Output of a DFT surrogate for possibly hypothetical materials (not calculations)

Compound; Functional; Remark; Modulus of elasticity [GPa]
amorphous Sn44In32P24 oxide; ML-r²SCAN+rVV10; a learned potential made the glass; 95
amorphous Si0.88B0.12OxNy (N/(N+O) = 0.06); ML-r²SCAN+rVV10; a learned potential made the glass; 68
amorphous HfO2-Al2O3-TiO2-Nb2O5 (20.9 mol% TiO2, 10.5 mol% Al2O3 and 5.8 mol% Nb2O5, balance HfO2); ML-r²SCAN+rVV10; a learned potential made the glass; 140
amorphous Mo67Cu23Si10; ML-r2SCAN meta-GGA; "a learned potential made the glass; the modulus is about 15% above a fully relaxed glass's"; 167
Ca glass (density 2.799 g/cm³); ML-r²SCAN+rVV10; a learned potential made the glass; 40.9
amorphous Si62Ni38 oxide; ML-r²SCAN+rVV10; a learned potential made the glass; 69
amorphous Fe14Ge57S7Te22; ML-r²SCAN+rVV10; a learned potential made the glass; 51.4
Co35Fe54P11 glass; ML-r2SCAN meta-GGA; "a learned potential made the glass; the modulus is about 15% above a fully relaxed glass's"; 153
amorphous Sn67Ga23Zr10 oxide; ML-r²SCAN+rVV10; a learned potential made the glass; 131
amorphous Ge58Si15Te15La12 oxide; ML-r²SCAN+rVV10; a learned potential made the glass; 57
amorphous As8Se88Si4; ML-r²SCAN+rVV10; a learned potential made the glass; 11.9
amorphous SiO2-GeO2-ZrO2-B2O3 (30.6 mol% GeO2, 16.3 mol% ZrO2 and 2 mol% B2O3, balance SiO2); ML-r²SCAN+rVV10; a learned potential made the glass; 59